Estimates for ideal, clean interfaces

## Pu2C3-type Y2C3(110)/hexagonal Tc(0001) junction
ML-estimated r2SCAN+rVV10 results
work per unit area to separate the interface into two free surfaces: 2.7 J/m²

## Fm-3m Cu(111) on I4/mmm Sr4P2O(101)
ML-estimated r2SCAN+rVV10 results
remark: this method failed a lab check: work of separation
work per unit area to separate the interface into two free surfaces: 1.5 J/m²

## cubic MgAu(110)/B2 ThTe(110) junction
ML-estimated r2SCAN+rVV10 results
work per unit area to separate the interface into two free surfaces: 1.5 J/m²

## Pm-3m NdHg(110) on P63mc AlN(11-20)
ML-estimated r2SCAN+rVV10 results
remark: this method failed a lab check: work of separation
work per unit area to separate the interface into two free surfaces: 1.6 J/m²